Properties predicted by machine learning for materials that may not exist (not first-principles results)

crystal	space group	case	theory	remark	result
ZrTaHfOx glass (Zr:Ta:Hf = 54:35:11)	-	-	ML-r2SCAN+rVV10	a learned potential made the glass	formation energy relative to the pure elements -3.43 eV atom⁻¹
orthorhombic WO(S2O7)	Pna21, #33	-	ML-r2SCAN+rVV10	-	estimated energy band gap 1.83 eV
La2AsP	R-3m	-	ML-GGA-PBEsol	-	bulk modulus K 74 GPa
GaSi3Ag6SbSe10	P3m1	(11-20) surface	ML-RPBE	-	energy of oxygen adsorption with the revised Perdew–Burke–Ernzerhof (RPBE) functional 0.10 eV
aluminum arsenide/InGaSb (In content 56.25%), coherently strained to (001)-oriented Al0.9375Ga0.0625As	-	-	ML-HSE06 + SOC	this method failed a lab check	valence band offset Ev(AlAs) − Ev(In0.5625Ga0.4375Sb) -1.88 eV
Mg5Ga2 on Si(111), with segregated Ca	-	-	ML-r2SCAN with HSE06 band edges	this method failed a lab check	Schottky barrier height for electrons 0.43 eV
aluminum phosphide (110)–ScNiGa2 interface	-	-	ML-r²SCAN	-	interfacial energy 0.65 J/m^2
orthorhombic Au5N4S2	Immm, #71	-	ML-r²SCAN	-	E_form 0.26 eV atom⁻¹
diamond(111)–lanthanum tristannide interface	-	-	ML-r²SCAN	-	interfacial energy 3.11 J/m^2
monoclinic Sr4YMn5O15 (001) surface	C2/m, #12	-	ML-r2SCAN+rVV10	-	vacuum work function 4.27 eV
monoclinic ZnAu2F8	C2/m, #12	-	ML-HSE	-	estimated energy band gap 3.67 eV
RaZrO3	I4/mcm	Al on Zr's site	ML-r2SCAN with HSE06 band edges	further charges may be stable	(0/1−) charge transition level above the VBM 0.92 eV
Ti3Nb2Mo	P21/m	(10-1) surface	ML-r²SCAN	-	CO adsorption energy (r2SCAN) -3.44 eV
cubic K2LuIO6	Fm-3m, #225	temperature: 300 K	ML-r2SCAN+U	-	isotopically pure lattice thermal conductivity 7.8 W/mK
3C-SiC(001)–PdSn3 interface	-	-	ML-r2SCAN with HSE06 band edges	this method failed a lab check	Schottky barrier height for electrons 0.53 eV
1L gallium telluride supported on Nb2CS2	-	-	ML-r2SCAN+rVV10 with HSE06 band edges	this method failed a lab check	Schottky barrier height for electrons 1.74 eV
Ge–C glass (76 at.% Ge and 24 at.% C)	-	-	ML-r²SCAN	a learned potential made the glass	gravimetric density 5.23 g/cc
Na3Sb	P63/mmc	-	ML-HSE	-	electronic dielectric constant 6.97
hexagonal cadmium selenide (10-10) covered by C15 ZrW2(110)	-	-	ML-r2SCAN+rVV10 with HSE06 band edges	this method failed a lab check	Schottky barrier height for electrons -0.11 eV
Al host with Pd solute at T = 400 K	-	-	ML-r²SCAN	-	GB segregation free energy -0.40 eV
Li13I17	Fmm2	-	ML-r2SCAN and r2SCAN+rVV10	-	εs 14.1
trigonal calcium iodide (0001)/tetragonal Ca4As2O(001)	-	-	ML-r2SCAN+rVV10	this method failed a lab check	work of separation W_sep 0.28 J/m^2
rhombohedral Bi2Te2S	R-3m, #166	F_Te	ML-HSE	further charges may be stable	(1+/0) charge transition level above the VBM 0.73 eV
SrRuSbO6	P312	(2-1-12) surface, from the bulk band edges	ML-r²SCAN	-	ionization potential (IP) 6.46 eV
cubic potassium hexachloropalladate(IV) (111)/tetragonal PZT 50/50 (110) [perovskite (100)] junction	-	-	ML-r2SCAN+rVV10 with HSE06 band edges	-	valence band offset Ev(K2PdCl6) − Ev(Pb2ZrTiO6) -1.49 eV
SrLa3NiCoO8	Pm	-	ML-r2SCAN+U	-	estimated energy band gap 1.13 eV
monoclinic TbSb3S6 (010) surface	P21/m, #11	-	ML-r2SCAN+rVV10	4f levels left out	ionization potential (IP) 5.61 eV
interface between gold(001) and boron arsenide (110)	-	-	ML-r2SCAN+rVV10 with HSE06 band edges	-	Schottky barrier height for electrons 1.48 eV
rhombohedral Pb2VCl6 (2-1-13) surface	R-3, #148	from the bulk band edges	ML-r2SCAN+U+rVV10	-	ionization potential (IP) 5.54 eV
interface between iridium(111) and tungsten trioxide (−101)	-	-	ML-r2SCAN+rVV10 with HSE06 band edges	-	Schottky barrier height for electrons 0.08 eV
orthorhombic CaH28C30S2O6	P21212, #18	-	ML-r2SCAN+rVV10	-	estimated energy band gap 2.89 eV
In0.3125Ga0.6875As0.75Sb0.25/GaAs on Ge(110)	-	-	ML-HSE06 + SOC	this method failed a lab check	valence band offset Ev(In0.3125Ga0.6875As0.75Sb0.25) − Ev(GaAs) 0.57 eV